Estimates, from a fitted model

For each compound: ML-estimated thermal conductivity [W/(m K)]; ML-estimated formation enthalpy [eV/at.]
NdBaSO | 17 -2.77
RbCo2BrCl2 | 0.9 -1.12
Zr0.74Ti0.26CoSb | 12 -0.75
Nd3AlO6 | 2.8 -3.70
Ti2CdO5 | 3.6 -2.81
BrI10Tb3 | 0.54 -1.49
MgGeAs2 (magnesium germanium arsenide) | 8 -0.34
GeIrS | 15 -0.55
CuPt2O4 | 8 -0.65
MgGeP2 (magnesium germanium phosphide) (#122) | 21 -0.41
ZrNb2O7 | 2.4 -3.10
ScAgTe2 | 1.0 -0.92
YCoSb | 2.4 -0.76
ZnSiP0.83As1.17 | 11 -0.33
Mg3P1.7N0.3 (Ia-3) | 4.0 -0.80
CuSbSeI2 (Cmcm) | 0.71 -0.29
CaCrSb | 4.0 -0.64
Nb4GeS4 | 3.4 -1.05
Ca0.9Mg0.1CO3 | 2.4 -2.50
O4Ni | 10 -0.38
Ba4Hf3Se10 | 0.70 -1.90
Er0.576Sm0.384Se | 12 -2.10
Yb0.02MgSi0.92Pb0.08N2O0.03 | 12 -1.30
Nd6Hf3Sc2Te3S15 | 1.0 -2.01